Surrogate-model predictions

{"compound": "P63/mmc AlTi4N3(0001) on I-4 InPS4(100)", "method": "ML-r²SCAN+rVV10", "remark": "this method failed a lab check: work of separation", "work of separation per unit area [J m⁻²]": 3.29}